Approximate values from a learned model for real and hypothetical materials:

Calculations on potassium vacancy (V_K) diffusion in KBF4 (Pnma) (ion charge: 1, path: the easiest) with ML-r2SCAN on a learned potential's paths yield a migration barrier of 0.68 eV.
With ML-r2SCAN on a learned potential's paths, we obtain for Ga migration by the vacancy mechanism in Ga (Fm-3m) (path: the easiest) a migration barrier of 0.22 eV.
Calculations on thallium vacancy (V_Tl) diffusion in CoTlCs2Cl6 (Immm) (ion charge: 1, path: the easiest) with ML-r2SCAN+U+rVV10 on a learned potential's paths yield a migration barrier of 1.04 eV.
Calculations on diffusion of interstitial hydrogen in C20H16N4O4 (P-1) (ion charge: 2, path: the easiest) with ML-r2SCAN+rVV10 on a learned potential's paths yield a migration barrier of 0.56 eV.
With ML-HSE06 on a learned potential's paths, we obtain for tungsten vacancy (V_W) diffusion in W2Sn3O9 (C2) (ion charge: 3, path: the easiest) a migration barrier of 2.25 eV.
Calculations on magnesium vacancy (V_Mg) diffusion in HgMg3Te4 (I-42m) (ion charge: 1, path: the easiest) with ML-r2SCAN on a learned potential's paths yield a migration barrier of 0.79 eV.
With ML-HSE06 on a learned potential's paths, we obtain for diffusion of interstitial selenium in Cd8Te7Se (F-43m) (path: the easiest) a migration barrier of 0.51 eV.
Calculations on diffusion of interstitial calcium in NbCa5N5 (Pbcm) (ion charge: 2, path: the easiest) with ML-r2SCAN on a learned potential's paths yield a migration barrier of 0.42 eV.
With ML-r2SCAN+rVV10 on a learned potential's paths, we obtain for Mn migration by the interstitial mechanism in MnAsTe2 (R3) (charge: 2, path: the easiest) a migration barrier of 0.73 eV.
Calculations on diffusion of interstitial barium in RhSmBa3O6 (R-3c) (ion charge: 2, path: the easiest) with ML-HSE06 on a learned potential's paths yield a migration barrier of 0.35 eV.
Calculations on barium vacancy (V_Ba) diffusion in Ba15Sb9Br2Cl (I4/mcm) (ion charge: 2, path: the easiest) with ML-HSE06 on a learned potential's paths yield a migration barrier of 0.78 eV.
Calculations on cesium vacancy (V_Cs) diffusion in Bi6Cd2ZnMg3Cs6 (I4/mmm) (ion charge: 2, path: the easiest) with ML-HSE06 on a learned potential's paths yield a migration barrier of 0.45 eV.
Calculations on silicon vacancy (V_Si) diffusion in LiSiC2 (I41/amd) (ion charge: 3, path: the easiest) with ML-HSE06 on a learned potential's paths yield a migration barrier of 1.24 eV.
Calculations on phosphorus vacancy (V_P) diffusion in Mn2TiP12 (C2/c) (ion charge: 2, path: the easiest) with ML-HSE06 on a learned potential's paths yield a migration barrier of 0.91 eV.
Calculations on boron vacancy (V_B) diffusion in MnB (Amm2) (path: the easiest) with ML-r2SCAN on a learned potential's paths yield a migration barrier of 0.97 eV.
With ML-r2SCAN on a learned potential's paths, we obtain for lithium vacancy (V_Li) diffusion in BiLiNa2O4 (P2/c) (ion charge: 1, path: the easiest) a migration barrier of 0.91 eV.
With ML-HSE06 on a learned potential's paths, we obtain for magnesium vacancy (V_Mg) diffusion in MoMgO4 (P2/c) (ion charge: 2, path: the easiest) a migration barrier of 1.52 eV.
Calculations on H migration by the interstitial mechanism in Be3(PO4)2·2H2O (C2/c) (charge: 2, path: the easiest) with ML-r2SCAN on a learned potential's paths yield a migration barrier of 0.45 eV.
Calculations on diffusion of interstitial nickel in Ni2SbTe2 (P63/mmc) (path: the easiest) with ML-r2SCAN+rVV10 on a learned potential's paths yield a migration barrier of 1.17 eV.
Calculations on oxygen vacancy (V_O) diffusion in CoKO3 (P63/mmc) (ion charge: -2, path: the easiest) with ML-r2SCAN+U on a learned potential's paths yield a migration barrier of 1.34 eV.
With ML-HSE06 on a learned potential's paths, we obtain for copper vacancy (V_Cu) diffusion in GaHgCu2Te4 (I-42m) (ion charge: 1, path: the easiest) a migration barrier of 0.95 eV.
With ML-r2SCAN on a learned potential's paths, we obtain for oxygen vacancy (V_O) diffusion in NiO7 (Fm-3m) (path: the easiest) a migration barrier of 0.61 eV.
With ML-r2SCAN on a learned potential's paths, we obtain for Zr migration by the vacancy mechanism in Ba4Ra8Zr3N12 (P4/ncc) (charge: 3, path: the easiest) a migration barrier of 2.36 eV.
Calculations on Sn migration by the vacancy mechanism in SnNdO4 (C2/c) (charge: 3, path: the easiest) with ML-r2SCAN+U on a learned potential's paths yield a migration barrier of 2.12 eV.
Calculations on calcium vacancy (V_Ca) diffusion in Pd5SrCa12 (Immm) (path: the easiest) with ML-r2SCAN on a learned potential's paths yield a migration barrier of 0.48 eV.
With ML-r2SCAN on a learned potential's paths, we obtain for tellurium vacancy (V_Te) diffusion in ScMgLiTeO6 (P1) (ion charge: 2, path: the easiest) a migration barrier of 2.50 eV.
Calculations on copper vacancy (V_Cu) diffusion in velikite (SnHgCu2S4) (ion charge: 1, path: the easiest) with ML-r2SCAN on a learned potential's paths yield a migration barrier of 1.08 eV.
With ML-HSE06 on a learned potential's paths, we obtain for tantalum vacancy (V_Ta) diffusion in Nb2TaNa3O6 (P21/c) (ion charge: 2, path: the easiest) a migration barrier of 2.77 eV.
Calculations on Se migration by the vacancy mechanism in CsTl2VSe4 (I-42m) (charge: -2, path: the easiest) with ML-r2SCAN+rVV10 on a learned potential's paths yield a migration barrier of 0.55 eV.
Calculations on F migration by the vacancy mechanism in Bi(OH)2F (Pmmn) (charge: -1, path: the easiest) with ML-HSE06 on a learned potential's paths yield a migration barrier of 0.53 eV.
Calculations on barium vacancy (V_Ba) diffusion in Al2Ba3As4 (C2/c) (ion charge: 2, path: the easiest) with ML-HSE06 on a learned potential's paths yield a migration barrier of 0.82 eV.